Estimates for ideal, clean interfaces

* film of hexagonal YB₂(101̄0) on cubic LaPt₂(111): ML-predicted r2SCAN+rVV10 interfacial work of separation 3.7 J/m^2
* film of kagome CoSn(0001) on α-V₃S(101): ML-predicted r2SCAN+rVV10 interfacial work of separation 4.1 J/m^2
* P-6m2 WC(10-11) on Fm-3m Li2Se(111): ML-predicted r2SCAN+rVV10 (remark: this method failed a lab check: work of separation) interfacial work of separation 1.3 J/m^2
* I4/mmm BaO2(001) on F-43m ZnS(100): ML-predicted r2SCAN+rVV10 interfacial work of separation 0.7 J/m^2